Output of a DFT surrogate (not calculations).

Zn3FeGaO6 [R3m]; ML-DFT-r2SCAN; ε∞: 4.5
monoclinic Mg₂Sc₂Se₅ [P2/m, #10]; ML-DFT-r2SCAN; ion-clamped dielectric constant (r²SCAN): 7.2